Calculated results with some random noise added

Within approximate HSE, migration of the zinc interstitial in bulk 2H-tungsten(IV) selenide (q = +2) is found to have an E_mig within the (0 0 1) plane of 1.02 eV.
Within approximate r²SCAN, diffusion of the Ge(Sc)-v(Sc) complex in bixbyite scandium(III) oxide (q = -2) is found to have a 3D migration energy barrier Em of 2 eV.